Neural-network predictions for real and hypothetical materials (not first-principles results).

LiRuIn (space group Imm2, orthorhombic) was studied in ML-r2SCAN meta-GGA, where its lowest plasmon equals 13.3 eV.
Within ML-r2SCAN meta-GGA, melilite-type Sr2MgGe2O7 is found to have an elastic constant (C33) of 130 GPa.
Within ML-r2SCAN meta-GGA, Zr9Mn2AgRu4Au2 (space group P4/mmm) is found to have an elastic constant (C11) of 220 GPa.
NaSe2 (space group Pa-3, cubic) was studied in ML-r2SCAN meta-GGA, where its universal anisotropy index equals 0.150.
Er2Pd3W (space group Imm2) was studied in ML-r2SCAN meta-GGA, where its volume equals 18.8 Å³/atom.
Within ML-r2SCAN+rVV10 shifted to the HSE06 gap, WSeS (space group P-3m1, trigonal) is found to have a predicted onset above band gap of 0.840 eV.
Ba9Lu3Pb4O4 (space group Cmmm) was studied in ML-r2SCAN+rVV10, where its interband ε2 (2 eV) equals 12.3.
the La2MgP12Rh6 (10-11) surface (space group P-3m1, trigonal) was studied in ML-r2SCAN meta-GGA, where its tensile surface stress averaged over directions equals 0.55 N/m.
La8Si5P (space group I-4, tetragonal) was studied in ML-r2SCAN meta-GGA, where its cohesive energy equals 5.05 eV/atom.
Ti3SiAs6PtO25 (space group Pa-3, cubic) was studied in ML-r2SCAN meta-GGA, where its Debye temperature equals 493 K.
Within ML-r2SCAN meta-GGA, La5Ge2Bi (space group I4/mcm, tetragonal) is found to have a transverse sound speed of 1.91 km/s.
Within ML-r2SCAN meta-GGA, Ti3Mn2Ge3 (space group Pmmm, orthorhombic) is found to have an elastic constant (C33) of 199 GPa.
BaCuIrO6 (space group C2, monoclinic) was studied in ML-r2SCAN and HSE06, where its largest shear thickness coupling k2 equals 2.6 %.
La4Cu2Ni14Ge2As7 (space group Immm, orthorhombic) was studied in ML-r2SCAN meta-GGA, where its colour CIELAB (L*) equals 74.6.
Within ML-r2SCAN+rVV10, SbF (space group Pbcm) is found to have a cohesive energy of 3.44 eV/atom.
Within ML-r2SCAN meta-GGA, La4P3Al (space group Pmm2) is found to have a lowest plasma frequency of 1.13 eV.